Estimates for ideal, clean interfaces

compound  functional  ideal work of separation [J m⁻²]
film of L21 Co₂FeAl (110) on bcc Cr (100)  ML-r2SCAN+rVV10  3.92
film of L12 CuAu₃ (111) on cubic Ir (100)  ML-r2SCAN+rVV10  3.57